Output of a DFT surrogate for real and hypothetical materials (not first-principles results).

Calculations on a-(Al2O3)0.46(SiO2)0.511(ZrO2)0.029 with ML-r2SCAN+rVV10 (remark: a learned potential made the glass) yield a Young's modulus of 113 GPa.